To the reader: each result here is what a machine-learned model estimates the named functional would give, not a calculation or measurement. Some random noise has been added.

The short answer is that the ML-estimated HSE06 neutral-pair binding energy for H on the Sb sublattice and an extra O atom between lattice sites on neighbouring sites in zinc-blende GaSb is 2.2 eV.
Checked the ML-estimated r2SCAN+rVV10 relaxed separation energy per unit area for an overlayer of Sn(100) on TiSi2(001) (C54 structure) with C at a coverage of 1.25 ML at the buried interface (remark: this method has passed no lab check, and failed one on pairs that react) and got 0.8 J/m2.
ML-estimated HSE06 | the 1NN complex of Mo substituting for Ce with H at a site normally held by O in fluorite CeO2 | defect binding energy (pair and separate parts all uncharged, positive means bound) | 0.3 eV
The ML-estimated HSE06 data give the defect-pair binding energy (all species neutral, positive for attraction) for interstitial Au paired with substitutional N on the O site at nearest-neighbour distance in La2O3 as 1.3 eV.
The segregation energy for interstitial Pd where amorphous Ta0.6Si0.4O2.3 meets Si(001) (remark: an idealized interface; a learned potential made the glass), according to ML-estimated r2SCAN, is about -0.4 eV.
The entry for TiAl(101) bonded to polar orthorhombic hafnia-type HfO2(210) with Mn at 11.4 atoms per nm² in between (remark: this method failed a lab check: a work of adhesion's change between two substrates) records the ML-estimated r2SCAN+rVV10 relaxed interfacial work of separation as 2.09 J/m².
